Estimated by a model fitted to DFT

{"formula": "monoclinic HfO2", "case": "substitutional Sc on the Hf sublattice next to a Fe_i interstitial", "xc": "ML-predicted HSE06", "remark": "shallow levels aren't counted", "-2/-3 ionization level above the VBM [eV]": 5.67}
{"formula": "SiGe, ordered as zinc blende (the real alloy is random)", "case": "complex of Lu at a Si site and Mg in place of one Ge atom", "xc": "surrogate HSE06", "remark": "shallow levels aren't counted", "E(-1/-2) − E_VBM [eV]": 0.92}
{"formula": "4H-SiC", "sg": "P63mc", "case": "Al substituting for C immediately neighbouring Pd substituting for C", "xc": "ML-predicted HSE06", "stabilization energy of the pair in Al_C(-1) + Pd_C(0) → Al_C–Pd_C(-1) [eV]": 0.55}
{"formula": "β-Ga2O3", "case": "H interstitial with one K atom in an interstitial position as its nearest neighbour", "xc": "ML-estimated HSE06", "binding energy for all-neutral constituents [eV]": -0.05}
{"formula": "quartz (SiO2)", "sg": "P3221", "case": "C_Si-Li_Si complex", "xc": "surrogate HSE06", "energy released by the reaction C_Si(0) + Li_Si(-1) → C_Si–Li_Si(-1) [eV]": 1.38}
{"formula": "ZnSe", "case": "Ta on interstitial sites in charge state +3, zinc-blende", "xc": "ML-HSE06", "diffusion barrier [eV]": 1.43}
{"formula": "Si", "case": "Mn atom at an interstitial site in charge state +2, diamond-cubic", "xc": "estimated r2SCAN", "hopping barrier for long-range diffusion [eV]": 0.8}
{"formula": "C", "sg": "Fd-3m", "case": "Pd atom at an interstitial site, q = +2, diamond-cubic", "xc": "ML-r2SCAN", "migration enthalpy [eV]": 2.71}
{"formula": "cubic BN", "case": "Sr on B's site next to interstitial C", "xc": "ML-estimated HSE06", "remark": "shallow levels aren't counted", "0/-1 thermodynamic level (from VBM) [eV]": 3.29}
{"formula": "crystalline InGaZnO4, with Ga and Zn ordered in rows", "case": "Be on Ga's site next to Ca on Ga's site", "xc": "ML-predicted HSE06", "binding energy (positive if they attract) (between neutral defects) [eV]": 0.94}
{"formula": "zinc-blende GaSb", "sg": "F-43m", "case": "C on Ga's site next to F on Sb's site", "xc": "ML-HSE06", "binding energy of the pair in charge state -1 [eV]": 1.32}
{"formula": "α-Al2O3", "sg": "R-3c", "case": "Ca on Al's site next to S on O's site", "xc": "estimated HSE06", "complex binding energy, Ca_Al(+1) + S_O(+3) → Ca_Al–S_O(+4) [eV]": 3.21}
{"formula": "orthorhombic Si2N2O", "case": "complex of Na substituting for Si and substitutional In on the Si site at nearest-neighbour separation", "xc": "ML-predicted HSE06", "remark": "shallow levels aren't counted", "transition level above valence band (-1/-2) [eV]": 1.9}
{"formula": "monoclinic ZrO2", "case": "Zr vacancy beside Sr at a Zr site", "xc": "surrogate HSE06", "complex binding energy, Sr_Zr(-2) + v_Zr(-2) → Sr_Zr–v_Zr(-4) [eV]": 0.74}
{"formula": "β-Si3N4", "sg": "P63/m", "case": "complex of a La atom occupying a Si site and a Sn atom occupying a Si site", "xc": "ML-estimated HSE06", "charge-conserving binding energy for La_Si(0) + Sn_Si(0) → La_Si–Sn_Si(0) [eV]": 0.17}
{"formula": "rutile GeO2", "case": "Ge-site Ca with an adjacent Ge vacancy with charge -6", "xc": "ML-predicted r2SCAN", "hopping barrier for long-range diffusion [eV]": 2.49}